Approximate values from a learned model

With ML-r2SCAN meta-GGA, we obtain for Zr8Pd4O3 in C2/m an imaginary part of the interband dielectric function at 0.5 eV of 69.
Calculations on lithium selenide in Fm-3m with ML-r²SCAN+SOC yield a r2SCAN band gap with spin-orbit coupling of 3.46 eV.
With ML-r²SCAN+rVV10, we obtain for MgCl2(0001) grown on CaHI(001) an interface dipole of -0.04 eV.
With ML-r2SCAN meta-GGA, we obtain for CrGe2 in Cmcm a v_t of 3.31 km s⁻¹.
With ML-r²SCAN+rVV10, we obtain for Ba6IrS5 in I222 an elastic modulus c66 of 24.4 GPa.
With ML-r2SCAN meta-GGA, we obtain for Ca2PdAu in Amm2 a ρ × λ (best axis) of 14.6 ×10⁻¹⁶ Ω m².
With ML-r²SCAN+rVV10 with HSE06 band edges, we obtain for the YPt3(100)/Ca2ZnN2(001) interface (remark: this method failed a lab check) a p-SBH of 0.83 eV.
Calculations on N incorporated on the S sublattice (NS) in Bi4GeS7 in C2/m with ML-r²SCAN with HSE06 band edges (remark: further charges may be stable) yield a (0/+) CTL below the CBM of 1.00 eV.